Surrogate-model predictions

| compound | method | remark | result |
|---|---|---|---|
| Pb(111)/anatase-type TiO2(001) interface | ML-r2SCAN+rVV10 | this method failed a lab check: a work of adhesion's change between two substrates | reversible work per unit area to separate the interface into two free surfaces 0.54 J/m2 |
| tetragonal FePt(100)/A15 W(100) | ML-r2SCAN+rVV10 | - | work per unit area to separate the interface into two free surfaces 5.52 J/m2 |
| CsCl-type TiRe(111)/cubic ZnAl2O4(111) | ML-r2SCAN+rVV10 | this method failed a lab check: work of separation | work per unit area to separate the interface into two free surfaces 3.52 J/m2 |
| tetragonal Ca4As2O(001)/orthorhombic OsAs2(101) | ML-r2SCAN+rVV10 | - | work per unit area to separate the interface into two free surfaces 1.23 J/m2 |